Machine-learning estimates, not calculations

Q: What does estimated r2SCAN+rVV10 give for Pm-3m YAg(100) on Fm-3m ScB12(110)?
A: The work of separation is 4.3 J/m².

Task: estimate the estimated r2SCAN+rVV10 result for V3Sb (100) [Pm-3n] deposited on NaN3 (11-20) [R-3m] (remark: this method failed a lab check: work of separation).
Answer: work of separation 0.9 J/m²

Task: estimate the estimated r2SCAN+rVV10 result for HoHg (110) [Pm-3m] deposited on SnO2 (110) [P42/mnm] (remark: this method failed a lab check: work of separation).
Answer: work of separation 2.9 J/m²

Q: What does estimated r2SCAN+rVV10 give for Hf (0001)/MoSi2 (101) (remark: this method has passed no lab check, and failed one on pairs that react)?
A: The work of separation is 4.2 J/m².

Q: What does estimated r2SCAN+rVV10 give for Ag2GeS3 (100) [Cmc21] deposited on OsSb2 (101) [Pnnm]?
A: The work of separation is 1 J/m².

Q: What does estimated r2SCAN+rVV10 give for Nb3B2 (100) [P4/mbm] deposited on NdTe (100) [Fm-3m]?
A: The work of separation is 2.3 J/m².

Q: What does estimated r2SCAN+rVV10 give for Li (100) [Im-3m] deposited on InI (010) [Cmcm] (remark: this method failed a lab check: work of separation)?
A: The work of separation is 0.6 J/m².

Task: estimate the estimated r2SCAN+rVV10 result for Pm-3m LaCd(110) on P4/mmm FePd(001).
Answer: work of separation 3 J/m²

Task: estimate the estimated r2SCAN+rVV10 result for RbAu (100) [Pm-3m] deposited on LiCl (100) [Fm-3m].
Answer: work of separation 0.3 J/m²

Task: estimate the estimated r2SCAN+rVV10 result for LaPb3 (111) [Pm-3m] deposited on Co (110) [Fm-3m].
Answer: work of separation 2.6 J/m²

Task: estimate the estimated r2SCAN+rVV10 result for C2/m Ti8Se3(20-1) on Immm V3B4(001).
Answer: work of separation 5 J/m²

Task: estimate the estimated r2SCAN+rVV10 result for P42/mnm RuO2(100) on Cmcm Zr3AlN(001).
Answer: work of separation 5.7 J/m²